Estimates, from a fitted model

Columns: ML-estimated formation enthalpy [eV atom⁻¹]; ML-estimated thermal conductivity [W/m·K]
LaCo₂ = -0.10, 11.4
Co2SiSe4 (Fd-3m) = -0.44, 2.05
As₄Cs₁₀Mn = -0.50, 0.468
Nb₅Sn₃ = -0.27, 7.4
Cd₁₃Sb₁₀ = -0.07, 1.09
Mg₅₇Ru₁₃ = -0.07, 18.9
FeTeO₄ = -1.39, 5.00
HfTi₂O₆ = -3.44, 3.40
Ca₃Ti₂S₇ = -1.89, 0.98
EuBr3 (C2/m) = -2.02, 1.16
YTe₂ = -1.34, 20.9
Sm₃Gd₂I₃O₆ = -3.26, 1.76
EuSeCl = -2.24, 1.63
Ca₁₅GePt₂O₁₇ = -2.98, 3.22
Rb₂CeC₄ = -0.14, 2.59
GdCoO₃ = -2.59, 5.6
KEu₂Cl₅ = -2.65, 1.14
Cs₃Sc₃Cu₂Br₁₆ = -1.69, 0.63
Cl8O = -0.21, 1.14
BiS₀.₈₇Se₀.₁₃I = -0.40, 0.63
Mg₃Al₂Sb₆H₁₈N₈ = -0.27, 2.19
Li₂ReCl₆ = -1.38, 1.34
Sc12V2Sb3S15 = -1.85, 1.97
Sr4La2Bi4O13 = -2.45, 1.04